Task: estimate the ML model of a dielectric-dependent hybrid+SOC result for β-Ga0.75Al1.25O3/β-In0.25Al0.75GaO3, (001) orientation, at the in-plane lattice constant of β-Al0.5Ga1.5O3 (remark: this method failed a lab check).
Answer: ΔE_c (β-Al0.75In0.25GaO3 relative to β-Al1.25Ga0.75O3) -0.72 eV

Task: estimate the ML model of a dielectric-dependent hybrid+SOC result for β-Al1.25In0.25Ga0.5O3/β-Ga0.75Al1.25O3, (010) orientation, at the in-plane lattice constant of β-Al1.5In0.25Ga0.25O3 (remark: this method failed a lab check).
Answer: ΔE_c (β-Al1.25Ga0.75O3 relative to β-Al1.25In0.25Ga0.5O3) 0.62 eV

Q: What does an ML model of a dielectric-dependent hybrid+SOC give for PbTiO3/LaSc0.5Al0.5O3, (001) orientation, at the in-plane lattice constant of Ba0.5Pb0.5TiO3 (remark: this method failed a lab check)?
A: The ΔE_c (LaAl0.5Sc0.5O3 relative to PbTiO3) is 2.83 eV.

Task: estimate the ML model of a dielectric-dependent hybrid+SOC result for β-Ga1.75In0.25O3/β-In0.5Al1.5O3, (001) orientation, at the in-plane lattice constant of β-Ga2O3 (remark: this method failed a lab check).
Answer: ΔE_c (β-Al1.5In0.5O3 relative to β-In0.25Ga1.75O3) 0.95 eV

Task: estimate the ML model of a dielectric-dependent hybrid+SOC result for KTaO3/SrGe0.25Zr0.75O3, (001) orientation, at the in-plane lattice constant of LaScO3 (remark: this method failed a lab check).
Answer: ΔE_c (SrZr0.75Ge0.25O3 relative to KTaO3) 2.12 eV

Task: estimate the ML model of a dielectric-dependent hybrid+SOC result for β-Al1.5Ga0.5O3/β-AlIn0.5Ga0.5O3 on β-Ga2O3(010) (remark: this method failed a lab check).
Answer: ΔE_c (β-AlIn0.5Ga0.5O3 relative to β-Al1.5Ga0.5O3) -1.44 eV

Q: What does an ML model of a dielectric-dependent hybrid+SOC give for β-AlGa0.5In0.5O3/β-Ga1.75In0.25O3, (001) orientation, at the in-plane lattice constant of β-Al1.5In0.25Ga0.25O3 (remark: this method failed a lab check)?
A: The ΔE_c (β-In0.25Ga1.75O3 relative to β-AlIn0.5Ga0.5O3) is -0.25 eV.

Task: estimate the ML model of a dielectric-dependent hybrid+SOC result for β-In0.5Al0.5GaO3/β-Ga0.5Al1.5O3, (010) orientation, at the in-plane lattice constant of β-Ga2O3 (remark: this method failed a lab check).
Answer: ΔE_c (β-Al1.5Ga0.5O3 relative to β-Al0.5In0.5GaO3) 1.58 eV

Q: What does an ML model of a dielectric-dependent hybrid+SOC give for β-Al1.25In0.5Ga0.25O3/β-AlGa0.5In0.5O3, (010) orientation, at the in-plane lattice constant of β-AlGaO3 (remark: this method failed a lab check)?
A: The ΔE_c (β-AlIn0.5Ga0.5O3 relative to β-Al1.25In0.5Ga0.25O3) is -0.40 eV.

Task: estimate the ML model of a dielectric-dependent hybrid+SOC result for La0.5Bi0.5Ga0.75Sc0.25O3/Sr0.5Ba0.5TiO3, (001) orientation, at the in-plane lattice constant of Na0.5Ag0.5SbO3 (remark: this method failed a lab check).
Answer: ΔE_c (Ba0.5Sr0.5TiO3 relative to La0.5Bi0.5Ga0.75Sc0.25O3) -1.30 eV

Q: What does an ML model of a dielectric-dependent hybrid+SOC give for β-Al1.5In0.25Ga0.25O3/β-In0.5Al0.5GaO3, (001) orientation, at the in-plane lattice constant of β-Ga2O3 (remark: this method failed a lab check)?
A: The ΔE_c (β-Al0.5In0.5GaO3 relative to β-Al1.5In0.25Ga0.25O3) is -0.89 eV.

Q: What does an ML model of a dielectric-dependent hybrid+SOC give for SrSn0.25Hf0.75O3/BaSnO3, (001) orientation, at the in-plane lattice constant of BaSnO3 (remark: this method failed a lab check)?
A: The ΔE_c (BaSnO3 relative to SrHf0.75Sn0.25O3) is -3.48 eV.

Task: estimate the ML model of a dielectric-dependent hybrid+SOC result for Na0.5K0.5NbO3/LaScO3, (001) orientation, at the in-plane lattice constant of K0.5Na0.5TaO3 (remark: this method failed a lab check).
Answer: ΔE_c (LaScO3 relative to K0.5Na0.5NbO3) 3.22 eV

Q: What does an ML model of a dielectric-dependent hybrid+SOC give for β-AlGa0.5In0.5O3/β-Al0.5In0.25Ga1.25O3, (001) orientation, at the in-plane lattice constant of β-Ga2O3 (remark: this method failed a lab check)?
A: The ΔE_c (β-Al0.5In0.25Ga1.25O3 relative to β-AlIn0.5Ga0.5O3) is 0.07 eV.

Q: What does an ML model of a dielectric-dependent hybrid+SOC give for La0.5Bi0.5Sc0.75In0.25O3/Ba0.5Sr0.5Zr0.25Sn0.75O3, (001) orientation, at the in-plane lattice constant of CaZrO3 (remark: this method failed a lab check)?
A: The ΔE_c (Ba0.5Sr0.5Zr0.25Sn0.75O3 relative to La0.5Bi0.5Sc0.75In0.25O3) is -0.07 eV.

Q: What does an ML model of a dielectric-dependent hybrid+SOC give for β-Al1.25In0.25Ga0.5O3/β-Ga1.75In0.25O3, (−201) orientation, at the in-plane lattice constant of β-Al1.25In0.25Ga0.5O3 (remark: this method failed a lab check)?
A: The ΔE_c (β-In0.25Ga1.75O3 relative to β-Al1.25In0.25Ga0.5O3) is -0.81 eV.

Q: What does an ML model of a dielectric-dependent hybrid+SOC give for KSbO3/K0.5Ag0.5Ta0.5Sb0.5O3, (001) orientation, at the in-plane lattice constant of BiScO3 (remark: this method failed a lab check)?
A: The ΔE_c (K0.5Ag0.5Ta0.5Sb0.5O3 relative to KSbO3) is 3.34 eV.

Q: What does an ML model of a dielectric-dependent hybrid+SOC give for Y0.5Bi0.5Sc0.5In0.5O3/SrHfO3 on K0.5Ag0.5TaO3(001) (remark: this method failed a lab check)?
A: The ΔE_c (SrHfO3 relative to Y0.5Bi0.5Sc0.5In0.5O3) is 0.76 eV.

Q: What does an ML model of a dielectric-dependent hybrid+SOC give for Ba0.5Pb0.5Hf0.5Ti0.5O3/BaHf0.5Sn0.5O3 on KNbO3(001) (remark: this method failed a lab check)?
A: The ΔE_c (BaHf0.5Sn0.5O3 relative to Ba0.5Pb0.5Hf0.5Ti0.5O3) is 2.19 eV.

Q: What does an ML model of a dielectric-dependent hybrid+SOC give for Ba0.5Pb0.5Zr0.5Ti0.5O3/AgTaO3, (001) orientation, at the in-plane lattice constant of PbZr0.25Ge0.75O3 (remark: this method failed a lab check)?
A: The ΔE_c (AgTaO3 relative to Ba0.5Pb0.5Zr0.5Ti0.5O3) is -0.28 eV.

Q: What does an ML model of a dielectric-dependent hybrid+SOC give for KTaO3/LaAlO3 on SrTiO3(001) (remark: this method failed a lab check)?
A: The ΔE_c (LaAlO3 relative to KTaO3) is 1.82 eV.

Q: What does an ML model of a dielectric-dependent hybrid+SOC give for CaSnO3/LaScO3 on CaHf0.75Ge0.25O3(001) (remark: this method failed a lab check)?
A: The ΔE_c (LaScO3 relative to CaSnO3) is 2.08 eV.

Task: estimate the ML model of a dielectric-dependent hybrid+SOC result for LaSc0.5Al0.5O3/YScO3, (001) orientation, at the in-plane lattice constant of Ba0.5Pb0.5TiO3 (remark: this method failed a lab check).
Answer: ΔE_c (YScO3 relative to LaAl0.5Sc0.5O3) 0.35 eV

Task: estimate the ML model of a dielectric-dependent hybrid+SOC result for Ca0.5Pb0.5Zr0.5Hf0.5O3/KNbO3, (001) orientation, at the in-plane lattice constant of SrTiO3 (remark: this method failed a lab check).
Answer: ΔE_c (KNbO3 relative to Ca0.5Pb0.5Zr0.5Hf0.5O3) -2.58 eV